Formula	Symmetry	System	Theory	Remark	Result
Li2BeSiSe4	I-4	-	ML-r2SCAN meta-GGA	-	centroid of the phonon DOS 252 1/cm
Pt3CoPd2In3	P-62m	-	ML-r2SCAN meta-GGA	-	tensile modulus 121 GPa
Ti2PdPtCu2Mn2	P-4m2	-	ML-r2SCAN meta-GGA	-	resistivity × MFP, worst axis 18.5 ×10⁻¹⁶ Ω m²
CaMgSc6Zn3Co4	P2/m	-	ML-r2SCAN meta-GGA	-	T_MF 544 K
Y3Zn10CoIr4	C2/m	-	ML-r2SCAN meta-GGA	-	smallest principal plasma frequency 2.21 eV
Sc2Se2Te	I4/mcm	-	ML-r2SCAN+rVV10	-	maximum phonon frequency 315 1/cm
Y3Cr2Cu7	R-3m	-	ML-r2SCAN meta-GGA	-	atomization energy per atom 4.02 eV per atom
LiTiO(VO4)	Pnma	-	ML-r2SCAN meta-GGA	-	wavenumber of the most intense infrared band 575 1/cm
K3Ta3Si3Sn3S17	P63/mmc	-	ML-r2SCAN+rVV10 shifted to the HSE06 gap	-	direct absorption coefficient at 589 nm 0.4 per μm
Hf2In4MoPt2Au4	I4mm	-	ML-r2SCAN meta-GGA	-	atomization energy per atom 4.51 eV per atom
TaV7Sn8Au8S32	I222	-	ML-HSE06+D3	-	energetic preference for ferromagnetism over the lowest-lying alternative ordering -4 meV per magnetic atom
KLiHgS2	I-4m2	-	ML-r2SCAN shifted to the HSE06 gap	-	ideal solar cell efficiency for a 0.5 μm thick absorber with direct absorption only 20.3 %
Cs2SrNb2O7	C2/m	-	ML-r2SCAN meta-GGA	-	sub-gap reflectivity R 0.114
FrCuCoSe2	I-4m2	-	ML-r2SCAN shifted to the HSE06 gap	-	ideal solar cell efficiency for a 0.5 μm thick absorber with direct absorption only 15.3 %
C13H10Br3YO2	C2	-	ML-r2SCAN+rVV10 shifted to the HSE06 gap	-	Δn(589 nm) 0.231
HfZr16Si12WC3	P2/m	-	ML-r2SCAN meta-GGA	-	bulk modulus under hydrostatic loading 152 GPa
Ca2ScNiGa6	P2/m	-	ML-r2SCAN meta-GGA	-	quasi-static Q_LSPR (−ε_1/ε_2) at 633 nm 0.10
trigonal TiSe2(0001)/hexagonal Ru7B3(0001)	-	-	ML-r2SCAN+rVV10	-	work function difference (TiSe2 minus Ru7B3) 0.87 eV
F2InZn2	P63/mmc	-	ML-r2SCAN meta-GGA	-	total solar absorptance of an opaque surface 47.0 %
ReTa2Sn	Cmcm	-	ML-r2SCAN meta-GGA	-	ε″ (interband, 2 eV) 24.3
Ca2MgNiSb6	Pbcm	-	ML-r2SCAN meta-GGA	-	ε″ (interband, 1.5 eV) 21.9
Fe61B17Ga14Ti8 amorphous alloy	-	-	ML-r2SCAN meta-GGA	a learned potential made the glass	mean coordination number 12.0
Ca3BiN	Pm-3m	Te on Bi's site	ML-r2SCAN with HSE06 band edges	further charges may be stable	charge-state transition level (1+/0) under the CBM 0.00 eV
Li2SO4 (lithium sulphate)	Cmcm	H_i, in the growth that favours it most	ML-r2SCAN with HSE06 band edges	further charges may be stable	ΔE_f(q = +1) with the Fermi energy at the VBM -1.88 eV